Learned estimates of DFT results for possibly hypothetical materials:

[ML-r²SCAN] Ge5HfO24Zn12 in P1, triclinic, at 300 K: isotopically pure lattice thermal conductivity = 6.0 W/(m K)
[ML-r²SCAN+rVV10] HfSe4Te in P2/m, monoclinic: mean lattice thermal conductivity with one isotope of each element at 300 K by the Boltzmann equation in r2SCAN = 3.7 W/(m K)
[ML-r²SCAN] Lu4O36ReTa11 in P1, triclinic, at 300 K: isotopically pure lattice thermal conductivity = 3.7 W/(m K)
[ML-r²SCAN+rVV10] ordered Mg0.2Hg0.8S in Cmc2_1, orthorhombic: mean lattice thermal conductivity with one isotope of each element at 300 K by the Boltzmann equation in r2SCAN = 0.43 W/(m K)
[ML-r²SCAN] Ba3Y6W2O18 in P-1, at 300 K: isotopically pure lattice thermal conductivity = 2.94 W/(m K)
[ML-r²SCAN] AgKSe in P6_3/mmc, hexagonal, at 300 K: isotopically pure lattice thermal conductivity = 1.42 W/(m K)
[ML-r²SCAN+rVV10] Y2Ge3Te6 in C2/m, at 300 K: isotopically pure lattice thermal conductivity = 0.92 W/(m K)
[ML-r²SCAN+rVV10] PbSr5Te6 in C2/m, monoclinic, temperature: 300: mean lattice thermal conductivity with one isotope of each element at 300 K by the Boltzmann equation in r2SCAN = 3.3 W/(m K)
[ML-r²SCAN] Ga2O7Zr2 in P1, triclinic, temperature: 300: mean lattice thermal conductivity with one isotope of each element at 300 K by the Boltzmann equation in r2SCAN = 4.6 W/(m K)
[ML-r²SCAN] CaO3Si in Cmcm, orthorhombic, temperature: 300: mean lattice thermal conductivity with one isotope of each element at 300 K by the Boltzmann equation in r2SCAN = 12.1 W/(m K)
[ML-r²SCAN] Hf3O12Sc4 in P-1, triclinic: mean lattice thermal conductivity with one isotope of each element at 300 K by the Boltzmann equation in r2SCAN = 3.22 W/(m K)
[ML-r²SCAN+U] Ba3MnO9Sb2 in P-3m1, trigonal, at 300 K: isotopically pure lattice thermal conductivity = 4.5 W/(m K)
[ML-r²SCAN+U] Mn5O15Y4Zr in P1, triclinic, at 300 K: isotopically pure lattice thermal conductivity = 4.3 W/(m K)
[ML-r²SCAN] Li10Na5Nb2O15Ta in P2_12_12_1, orthorhombic, at 300 K: isotopically pure lattice thermal conductivity = 1.86 W/(m K)
[ML-r²SCAN] Al2GeLa2Lu2S12Sr in P1, triclinic, at 300 K: isotopically pure lattice thermal conductivity = 0.97 W/(m K)
[ML-r²SCAN] F6OPb4 in Pn-3, cubic: mean lattice thermal conductivity with one isotope of each element at 300 K by the Boltzmann equation in r2SCAN = 0.95 W/(m K)
[ML-r²SCAN] CdGeS4Tl2 in Pmn2_1, orthorhombic, at 300 K: isotopically pure lattice thermal conductivity = 0.49 W/(m K)
[ML-r²SCAN] AgBa2Li3Te4 in Pmc2_1, orthorhombic: mean lattice thermal conductivity with one isotope of each element at 300 K by the Boltzmann equation in r2SCAN = 0.91 W/(m K)
[ML-r²SCAN+rVV10] FRhSe in P3m1, trigonal, at 300 K: isotopically pure lattice thermal conductivity = 22.7 W/(m K)
[ML-r²SCAN] H10C14ClO6F in P2_1, monoclinic, at 300 K: isotopically pure lattice thermal conductivity = 1.12 W/(m K)
[ML-r²SCAN+rVV10] Ba4CaTe5 in I4/mmm, at 300 K: isotopically pure lattice thermal conductivity = 4.2 W/(m K)
[ML-r²SCAN] CsF10Y3 in Fm-3m, cubic, at 300 K: isotopically pure lattice thermal conductivity = 2.74 W/(m K)
[ML-r²SCAN+rVV10] Ga6GeP12Si2Zn3 in P1, triclinic, at 300 K: isotopically pure lattice thermal conductivity = 38 W/(m K)
[ML-r²SCAN+U] F6FeInNa in P4_2nm, tetragonal, at 300 K: isotopically pure lattice thermal conductivity = 2.72 W/(m K)
[ML-r²SCAN+rVV10] ZnMnCr4Se8 in F-43m, at 300 K: isotopically pure lattice thermal conductivity = 12.3 W/(m K)
[ML-r²SCAN] FeGdLiO3 in C2/m, monoclinic, at 300 K: isotopically pure lattice thermal conductivity = 4.2 W/(m K)
[ML-r²SCAN] Ag2PdPtS4 in Pbam, at 300 K: isotopically pure lattice thermal conductivity = 7.5 W/(m K)
[ML-r²SCAN] LaBiZn2As2O2 in P4mm, at 300 K: isotopically pure lattice thermal conductivity = 3.22 W/(m K)
[ML-r²SCAN+rVV10] MnS2 in Pbca, at 300 K: isotopically pure lattice thermal conductivity = 10.0 W/(m K)
[ML-r²SCAN] S5Sm2Ti in Pnma, orthorhombic, at 300 K: isotopically pure lattice thermal conductivity = 2.89 W/(m K)
[ML-r²SCAN] Cu5O4 in P-1, triclinic, at 300 K: isotopically pure lattice thermal conductivity = 10.8 W/(m K)
[ML-r²SCAN] ordered Mg2Sn0.5Ge0.5 in R-3m, rhombohedral, at 300 K: isotopically pure lattice thermal conductivity = 5.8 W/(m K)